{"formula": "Rb2Fr3H5", "sg": "C2/m, No. 12", "xc": "ML-r2SCAN+SOC", "valence spin splitting [meV]": 0.00}
{"formula": "Ca2SeO5", "sg": "C2/c", "xc": "ML-r2SCAN+SOC", "valence spin splitting [meV]": 0.00}
{"formula": "Al24In7YP32", "sg": "P-43m, No. 215", "xc": "ML-r2SCAN+SOC", "valence spin splitting [meV]": 0.01}
{"formula": "TiLi2Cs2Se4", "sg": "P4_2/mcm, No. 132", "xc": "ML-r2SCAN+SOC", "valence spin splitting [meV]": 0.00}
{"formula": "SnNa4O4", "sg": "P3m1, No. 156", "xc": "ML-r2SCAN+SOC", "valence spin splitting [meV]": 0.00}
{"formula": "SrCuAlP2", "sg": "Cmme", "xc": "ML-r2SCAN+SOC", "valence spin splitting [meV]": 0.00}
{"formula": "Sr4SnSi", "sg": "R-3m", "xc": "ML-r2SCAN+SOC", "valence spin splitting [meV]": 0.00}
{"formula": "CeRb2Na2O4", "sg": "C2/m, No. 12", "xc": "ML-r2SCAN+SOC", "valence spin splitting [meV]": 0.00}